Surrogate-model predictions

At the ML-HSE06 level, an oxygen interstitial beside scandium on the silicon site in 4H-SiC shows a binding energy (positive if they attract) (Sc_Si(-1) + O_i(-2) → Sc_Si–O_i(-3)) of -0.15 eV.

According to surrogate HSE06, the N_O-Nb_Zn complex in wurtzite ZnO has a binding energy of the pair in charge state +1 of 1.7 eV.